| compound | space group | theory | remark | result |
|---|---|---|---|---|
| Hf4Se2SbTe | No. 187 | ML-r²SCAN | - | ΔEf -0.89 eV per atom |
| largely disordered RuV on amorphous Al2O3 | - | ML-r²SCAN | a learned potential made the glass | W_sep (unrelaxed) 2.99 J/m² |
| Fr4SF2 | No. 65 | ML-r2SCAN+rVV10 | without LO-TO splitting | maximum zone-center phonon frequency (no LO-TO splitting) 242 1/cm |
| AgZn2InS4 | No. 8 | ML-GW (G0W0 from r2SCAN) | - | estimated band gap Eg 1.68 eV |
| Mo (100)/monolayer GaSe contact | - | ML-r2SCAN+rVV10 with HSE06 band edges | this method failed a lab check | n-type barrier height 1.61 eV |
| HgS/Zn0.0625Mg0.9375S on GaAs(110) | - | ML-HSE06 + spin-orbit coupling | this method failed a lab check | conduction band offset of Zn0.0625Mg0.9375S with respect to HgS 1.72 eV |
| Hf (0001)/α-cristobalite-type SiO2 (111) interface | - | ML-r2SCAN+rVV10 with HSE06 band edges | - | n-type barrier height 3.68 eV |
| amorphous Sn58W26Zn16 oxide | - | ML-r2SCAN+rVV10 | a learned potential made the glass | density ρ 6.48 g/cc |